Machine-learning estimates, not calculations

estimated r²SCAN+rVV10 run on Ac(111)/NdCd(100) junction finished: work of separation = 1.7 J/m²